Surrogate-model predictions

Mo on Hf's site next to interstitial Li in monoclinic HfO2 [P21/c] was studied in ML-predicted HSE06 hybrid DFT (remark: shallow levels aren't counted), where its (0/-2) defect level below the bottom of the conduction band equals 0.5 eV.